{"compound": "IrF3(01-12)/GdTaO4(010) heterointerface", "method": "ML-r2SCAN+rVV10 with HSE06 band edges", "remark": "4f levels left out", "VBO (film − the substrate) [eV]": 1.90}
{"compound": "Pnnm FeSe2(101) on Pnma CaTiO3(001)", "method": "ML-r2SCAN+rVV10 with HSE06 band edges", "VBO (film − the substrate) [eV]": 2.84}
{"compound": "hexagonal GaN(11-20)/YFeO3(100) heterointerface", "method": "ML-r2SCAN+rVV10 with HSE06 band edges", "VBO (film − the substrate) [eV]": 0.93}
{"compound": "SrMg2Bi2(10-11)/InGaSb2(100) [zincblende (110)] heterointerface", "method": "ML-r2SCAN+rVV10 with HSE06 band edges", "VBO (film − the substrate) [eV]": 0.20}
{"compound": "cubic GaN(110)/HgCdO2(11-1) heterointerface", "method": "ML-r2SCAN+rVV10 with HSE06 band edges", "VBO (film − the substrate) [eV]": 0.42}
{"compound": "BeS(110)/La2O2Te(102) heterointerface", "method": "ML-r2SCAN+rVV10 with HSE06 band edges", "VBO (film − the substrate) [eV]": -2.55}
{"compound": "NaCl(100)/AlGaAs2(100) [zincblende (110)] heterointerface", "method": "ML-r2SCAN+rVV10 with HSE06 band edges", "VBO (film − the substrate) [eV]": -3.84}
{"compound": "SrF2(111)/BeSe(110) heterointerface", "method": "ML-r2SCAN+rVV10 with HSE06 band edges", "VBO (film − the substrate) [eV]": -4.91}
{"compound": "NdPO4(010)/Te(10-10) heterointerface", "method": "ML-r2SCAN+rVV10 with HSE06 band edges", "remark": "4f levels left out", "VBO (film − the substrate) [eV]": -3.35}
{"compound": "CdBr2(0001) [4H polytype]/La2Zr2O7(110) heterointerface", "method": "ML-r2SCAN+rVV10 with HSE06 band edges", "VBO (film − the substrate) [eV]": -1.42}
{"compound": "Sr3Sn2O7(100)/Si(111) heterointerface, fit 3", "method": "ML-r2SCAN+rVV10 with HSE06 band edges", "VBO (film − the substrate) [eV]": -3.31}
{"compound": "InGaSb2(100) [zincblende (110)]/SnO2(100) heterointerface", "method": "ML-r2SCAN+rVV10 with HSE06 band edges", "VBO (film − the substrate) [eV]": 3.37}
{"compound": "I-42m Zr3GeO8(001) on P21/c HfO2(10-1)", "method": "ML-r2SCAN+rVV10 with HSE06 band edges", "VBO (film − the substrate) [eV]": -0.82}
{"compound": "rhombohedral LaAlO3(01-12)/GaAs(110) heterointerface", "method": "ML-r2SCAN+rVV10 with HSE06 band edges", "VBO (film − the substrate) [eV]": -2.65}
{"compound": "MgBr2(0001)/Ca3PN(110) heterointerface", "method": "ML-r2SCAN+rVV10 with HSE06 band edges", "VBO (film − the substrate) [eV]": -5.34}
{"compound": "NaF(100)/SrTiO3(100) heterointerface", "method": "ML-r2SCAN+rVV10 with HSE06 band edges", "VBO (film − the substrate) [eV]": -2.66}
{"compound": "AlSb(110)/PtF4(110) heterointerface", "method": "ML-r2SCAN+rVV10 with HSE06 band edges", "VBO (film − the substrate) [eV]": 1.81}
{"compound": "Ibam Na3AgO2(011) on P42/mnm GeO2(101)", "method": "ML-r2SCAN+rVV10 with HSE06 band edges", "VBO (film − the substrate) [eV]": 2.27}
{"compound": "SrF2(111)/TiO2(101) (I41/amd) heterointerface, fit 2", "method": "ML-r2SCAN+rVV10 with HSE06 band edges", "VBO (film − the substrate) [eV]": -2.15}
{"compound": "LaBr3(10-10)/cubic C(100) heterointerface, fit 4", "method": "ML-r2SCAN+rVV10 with HSE06 band edges", "VBO (film − the substrate) [eV]": -0.91}
{"compound": "CdSiAs2(101)/TmN(100) heterointerface", "method": "ML-r2SCAN+rVV10 with HSE06 band edges", "remark": "4f levels left out", "VBO (film − the substrate) [eV]": 0.12}
{"compound": "Imma Zn2SnO4(100) [spinel (110)] on Pm-3m BaSnO3(110)", "method": "ML-r2SCAN+rVV10 with HSE06 band edges", "VBO (film − the substrate) [eV]": 0.58}
{"compound": "Pcca BiGaO3(001) on F-43m MgSe(100), fit 2", "method": "ML-r2SCAN+rVV10 with HSE06 band edges", "VBO (film − the substrate) [eV]": -0.96}
{"compound": "Fm-3m MgS(100) on Fm-3m TbN(100)", "method": "ML-r2SCAN+rVV10 with HSE06 band edges", "remark": "4f levels left out", "VBO (film − the substrate) [eV]": -1.35}